Values estimated by a neural network for possibly hypothetical materials (not first-principles results).

non-crystalline Y–Ge–O (35.3 at.% Y, 3.9 at.% Ge and 60.8 at.% O) was studied in ML-r2SCAN (remark: a learned potential made the glass), where its total dielectric constant (electronic + ionic) equals 17.5.

Within ML-r2SCAN, amorphous Sn65Mg26S9 oxide (remark: a learned potential made the glass) is found to have a total dielectric constant (electronic + ionic) of 12.8.